Predictions of a model fitted to DFT:

CaNi6Ga4 (space group P-6m2) by ML-r2SCAN → VLT (10 nm film) 29.5 %
Sr2Pd3Ga4 (space group Fmmm) by ML-r2SCAN → VLT (10 nm film) 31.4 %